Rough figures, taken from calculations and perturbed at random.

Our approximate HSE06 estimate of the energy of an interstitial in bulk GaAs relative to the main interface site for the In0.5Ga0.5P/GaAs(001) heterojunction with an interfacial Cu interstitial (2D concentration of 1.56×10¹⁴ atoms per cm²) is 0.12 eV.
The approximate r2SCAN+rVV10 with HSE06 band edges value of the conduction-band edge of LaOBr above that of ZrNCl for monolayer LaOBr stacked on monolayer ZrNCl is about 2.19 eV.
Using approximate HSE06, we find that the pair binding energy for (As_{N}-Li_{Ga}) (q = -1) from As_{N} (q = 0) + Li_{Ga} (q = -1) (isolated defects minus complex) for a pair made of an arsenic-for-nitrogen substitution and a lithium-for-gallium substitution in GaN (gallium nitride) (remark: As_N–Li_Ga can rearrange into a lower defect) is 1.4 eV.
This section concerns Au on CdTe(110) (remark: this method failed a lab check: a barrier's change between two contacts on one III–V crystal; this method failed a lab check: a barrier's change between two nitrides or other such compounds on Si or Ge), whose electron Schottky barrier in approximate r2SCAN with HSE06 band edges is 0.35 eV.
The pair binding energy for (O_{F}-H_{i}) (q = +1) from O_{F} (q = 0) + H_{i} (q = +1) (isolated defects minus complex) obtained with approximate HSE06 for a pair made of an oxygen-for-fluorine substitution and interstitial hydrogen in fluorite calcium fluoride is 0.2 eV.
Using approximate r2SCAN, we find that the Arrhenius activation energy for diffusion for niobium-vacancy-assisted migration of niobium-site tantalum in Nb (niobium) is about 3.84 eV.
The table lists the approximate HSE06 migration energy in the (0 0 1) plane for H migration by the interstitial mechanism in TiO2 (I41/amd, anatase, charge +1) as about 0.5 eV.
For the band offset shift (GaAs − Ge) of interstitial O at the GaAs/Ge(001) interface (2D concentration of 0.78×10¹⁴ atoms per cm²) (remark: a nearly equal site gives another shift), approximate r2SCAN yields about 0.02 eV.
The ΔEm for 3D migration that approximate HSE06 assigns to migration of the hydrogen interstitial in YF3 (yttrium fluoride) (Pnma, orthorhombic, q=-1) is 0.8 eV.
If approximate HSE06 is used for N on O's site next to interstitial H in MgO (Fm-3m), the resulting metastable (3+/2+) level's depth below the conduction band minimum is about 6.3 eV.
The entry for a pair made of interstitial hydrogen and interstitial hydrogen in GaN (gallium nitride) records the approximate HSE06 (2+/0) level's depth below the conduction band minimum as 1.35 eV.
Note that the approximate r2SCAN (-/2-) level relative to the valence band maximum for Be on Al's site next to a vacancy of Al in wurtzite AlN (P63mc) (remark: Be_Al–v_Al can rearrange into a lower defect) is about 1.79 eV.
Question: For the β-Al0.75Ga1.25O3/β-Ga2O3 interface, (−201) orientation, at the in-plane lattice constant of β-Ga2O3, what is the conduction-band edge of β-Ga2O3 above that of β-Al0.75Ga1.25O3 in approximate dielectric-dependent hybrid + SOC? Answer: -0.50 eV.
Next is a pair made of an arsenic-for-nitrogen substitution and a vacancy on the nitrogen sublattice in GaN (gallium nitride), where approximate HSE06 puts the pair binding energy for (As_{N}-V_{N}) (q = +3) from As_{N} (q = 0) + V_{N} (q = +3) (isolated defects minus complex) at 0.47 eV.
According to approximate r2SCAN, the minimum energy found with respect to the nearest pair for charge -1 and defect–defect distance 4.71 Å for a pair made of an aluminum substitutional and a carbon substitutional in Ge (germanium) equals 0.65 eV.
